material=SMnSb₂O₆, property=ML-estimated band gap energy, value=2.98 electron volts

In WS₁.₅Se₀.₅, ML-estimated E_g is 1.98 eV.

Worth remembering: Rb₂SnI₀.₃Br₅.₇ has an ML-estimated energy gap of 2.4 electron volts.

Reminder to self: ML-estimated band-gap energy of RbAl₀.₅₄In₀.₄₆Se₂ (I-42d, No. 122) = 2.99 electron volts.

> what's the room-temperature ML-estimated band gap of Ba3V3ClO10?
3.05 eV